ML-r2SCAN meta-GGA predicts that Y2CuO4 (Cmce) has an electron effective mass along c of 0.88 m_0.